Estimates for ideal, clean interfaces

Q: What does ML-predicted r²SCAN+rVV10 give for R-3m Ba3As2O8(0001) on P3121 BaZnO2(0001)?
A: The work of separation is 1.12 J/m².

Q: What does ML-predicted r²SCAN+rVV10 give for the WP2(010)/AuZn(100) interface?
A: The work of separation is 1.98 J/m².

Q: What does ML-predicted r²SCAN+rVV10 give for the PrPt2(111)/Hf2Si(001) interface?
A: The work of separation is 3.67 J/m².

Q: What does ML-predicted r²SCAN+rVV10 give for I4/mcm Ta2Si(101) on Pna21 BiInO3(010) (remark: this method failed a lab check: work of separation)?
A: The work of separation is 2.76 J/m².

Task: estimate the ML-predicted r²SCAN+rVV10 result for the MnIr(101)/AgI(100) interface (remark: this method failed a lab check: work of separation).
Answer: work of separation 1.24 J/m²

Task: estimate the ML-predicted r²SCAN+rVV10 result for the Ti6O(10-10)/NbAs(001) interface.
Answer: work of separation 5.53 J/m²

Task: estimate the ML-predicted r²SCAN+rVV10 result for the Mo(100)/NaI(100) interface (remark: this method failed a lab check: work of separation).
Answer: work of separation 0.8 J/m²

Task: estimate the ML-predicted r²SCAN+rVV10 result for the AgGaS2(101)/Ag3PS4(010) interface.
Answer: work of separation 0.39 J/m²

Q: What does ML-predicted r²SCAN+rVV10 give for the MgCl2(0001)/cubic CuI(110) interface?
A: The work of separation is 0.15 J/m².

Task: estimate the ML-predicted r²SCAN+rVV10 result for the TaC(100)/SrPd5(10-10) interface.
Answer: work of separation 2.64 J/m²

Q: What does ML-predicted r²SCAN+rVV10 give for C2/c V2Se9(110) on Pnma CaZrO3(010)?
A: The work of separation is 0.76 J/m².

Q: What does ML-predicted r²SCAN+rVV10 give for the Hf3Ge2(110)/4H SiC(11-20) interface (remark: this method failed a lab check: work of separation)?
A: The work of separation is 3.35 J/m².

Q: What does ML-predicted r²SCAN+rVV10 give for the TiTe2(0001)/Zr(0001) interface?
A: The work of separation is 2.01 J/m².

Task: estimate the ML-predicted r²SCAN+rVV10 result for the CuInTe2(110)/IrAs3(110) interface.
Answer: work of separation 1.36 J/m²

Q: What does ML-predicted r²SCAN+rVV10 give for the IrO2(110)/PdHg(101) interface?
A: The work of separation is 1.63 J/m².

Q: What does ML-predicted r²SCAN+rVV10 give for the Fe(110)/TaNi2(001) interface?
A: The work of separation is 4.39 J/m².

Q: What does ML-predicted r²SCAN+rVV10 give for Fm-3m Au(111) on R-3 Mo3Te4(01-12)?
A: The work of separation is 0.89 J/m².

Q: What does ML-predicted r²SCAN+rVV10 give for the BaSnO3(100)/FeAs2(101) interface?
A: The work of separation is 2.04 J/m².

Q: What does ML-predicted r²SCAN+rVV10 give for the Tm2O2S(0001)/AgGaS2(110) interface?
A: The work of separation is 0.68 J/m².

Q: What does ML-predicted r²SCAN+rVV10 give for the Tb(0001)/Rb2PtCl6(111) interface (remark: this method failed a lab check: work of separation)?
A: The work of separation is 2.05 J/m².

Q: What does ML-predicted r²SCAN+rVV10 give for the ScGe2(001)/BaAg2(011) interface?
A: The work of separation is 1.37 J/m².

Task: estimate the ML-predicted r²SCAN+rVV10 result for the YAg(110)/Mo3Ge(100) interface.
Answer: work of separation 2.97 J/m²

Task: estimate the ML-predicted r²SCAN+rVV10 result for the LaMg(110)/Sr3Ti2O7(001) interface (remark: this method failed a lab check: work of separation).
Answer: work of separation 1.08 J/m²

Q: What does ML-predicted r²SCAN+rVV10 give for the Na2Te(110)/YFeO3(100) interface?
A: The work of separation is 1.25 J/m².

Q: What does ML-predicted r²SCAN+rVV10 give for Fm-3m ErAs(100) on Pmna PdP2O6(010) (remark: this method failed a lab check: work of separation)?
A: The work of separation is 1.12 J/m².

Q: What does ML-predicted r²SCAN+rVV10 give for the SrO(100)/cubic ZrO2(110) interface?
A: The work of separation is 0.97 J/m².

Task: estimate the ML-predicted r²SCAN+rVV10 result for the YbSi2(11-20)/ZrC(100) interface.
Answer: work of separation 1.66 J/m²

Task: estimate the ML-predicted r²SCAN+rVV10 result for the Ti2GaN(0001)/Pd(111) interface.
Answer: work of separation 5.65 J/m²

Q: What does ML-predicted r²SCAN+rVV10 give for the Cu(111)/ZrB2(10-11) interface?
A: The work of separation is 3.34 J/m².

Q: What does ML-predicted r²SCAN+rVV10 give for the HoMg(100)/Fe2B(001) interface?
A: The work of separation is 3.98 J/m².

Task: estimate the ML-predicted r²SCAN+rVV10 result for Fd-3m LuIr2(111) on R-3m Ge4As2Te7(0001) (remark: this method failed a lab check: work of separation).
Answer: work of separation 2.12 J/m²

Task: estimate the ML-predicted r²SCAN+rVV10 result for the HoNiSb(110)/monoclinic Ga2O3(100) interface.
Answer: work of separation 0.95 J/m²